Compound, Symmetry, Case, Theory, Remark, Result
BaSrNBr, "R3m, #160", -, ML-r2SCAN, -, hole effective mass m_p* 10.3 mₑ
Ag2LiP3O9·4H2O, "P-1, #2", (001) facet, ML-r2SCAN+rVV10, -, ionisation energy 6.23 eV
Y0.5Bi0.5ScO3/BaSn0.75Ge0.25O3 on Ba0.5Sr0.5TiO3(001), -, -, an ML model of a dielectric-dependent hybrid+SOC, this method failed a lab check, conduction band offset ΔE_c (positive if lower in the first layer) -2.79 eV
CoGa electrode on a-SiO2, -, -, ML-r2SCAN, a learned potential made the glass; this method failed a lab check, effective work function of the metal on the dielectric 4.25 eV
amorphous Si48Al28Hf17Mg7 oxide, -, -, ML-HSE06, a learned potential made the glass, predicted bandgap energy with band tails included 5.61 eV
NdTaP4Pt2O16, "P-1, #2", -, ML-r2SCAN, 4f levels left out, predicted E_gap 1.73 eV
LiCuSe, "Pnma, #62", (010) facet, ML-r2SCAN+rVV10, -, surface formation energy 0.47 J m-2
CaMg7Zn16As16, "C2/m, #12", T/K = 300, ML-r2SCAN, -, phonon thermal conductivity of the isotopically pure crystal 1.08 W/(m·K)
Cd(0001) on SrF2(111) (fluorite structure), -, -, ML-r2SCAN+rVV10 with HSE06 band edges, -, n-type Schottky barrier 3.25 eV
barite-type barium selenate, -, -, "ML-r2SCAN, without spin-orbit coupling, over all directions", -, CBM effective mass 0.56 mₑ
"a-Sb-Ge-Si (10 at.% Ge and 8 at.% Si, balance Sb)", -, -, ML-r2SCAN+D3, a learned potential made the glass, predicted energy gap excluding band tails 1.08 eV
Li3Sc6Zn12Cu9Pt4, "R-3, #148", -, ML-r2SCAN, -, resistivity ρ at 300 K 45.3 μΩ·cm